| Compound | Space group | Case | Method | Remark | Result |
|---|---|---|---|---|---|
| Ag (111)/BaWO₄ (001) (scheelite structure) | - | - | ML-r2SCAN+rVV10 with HSE06 band edges | - | electron barrier 2.2 eV |
| C₁₂H₁₁BaI₉O₃ | C2 | - | ML-r2SCAN+rVV10 | - | hole mass 3 m_e |
| amorphous Y39B24Si21Hf16 oxide | - | - | ML-DFT (r2SCAN) | a learned potential made the glass | static dielectric constant 12 |
| amorphous Ta₂₄Zn₈O₆₈ | - | - | ML-r2SCAN with HSE06's shift | a learned potential made the glass; this method failed a lab check | estimated Tauc gap 4.7 eV |
| MoBiCrCsO₈ | P2₁ | - | ML-hybrid DFT (HSE06) | - | static dielectric constant 12 |
| AmBa₂SbO₆ | P2₁/c | - | ML-hybrid DFT (HSE06) | - | estimated band gap 2.8 eV |
| Sc₂SrSi₃O₁₀ | P1̄ | V_O center | ML-r2SCAN with HSE06 band edges | further charges may be stable | transition level above valence band (0/-1) 6.2 eV |
| interface of InAlSb (In fraction 0.8125) with InP grown on InSb(110) | - | - | ML-HSE06 + spin-orbit coupling | this method failed a lab check | electron barrier from the first layer into the second -0.8 eV |
| ZnPd₅Sc₄ | P4/mmm | - | ML-DFT (r2SCAN) | - | bulk modulus 125 GPa |
| La₆Se₃Br₄O₃F₂ | P1̄ | - | ML-DFT (r2SCAN) | - | static dielectric constant 16 |
| SrCaMg3Ge3Au3 | Cc | - | ML-DFT (r2SCAN) | - | estimated band gap 0.0 eV |
| ZnPa₂SiS₄ | Pc | (010)-oriented surface, from the bulk band edges | ML-DFT (r2SCAN) | - | ionization potential 4.3 eV |
| ZrMg₄Sc₅ | P4/mmm | - | ML-DFT (r2SCAN) | - | plasma frequency 2.9 eV |
| γ-nickel | - | dilute As impurity | ML-DFT (r2SCAN) | - | heat of solution from its element -0.3 eV |
| Ga₃O₃N | R3̄m | V_Ga[0] center, Ga-rich chemical potentials | ML-DFT (r2SCAN) | - | formation energy 7.1 eV |
| Ti₃Ba₂O₈ | P4̄2₁m | - | ML-r2SCANh | - | electronic permittivity 3.9 |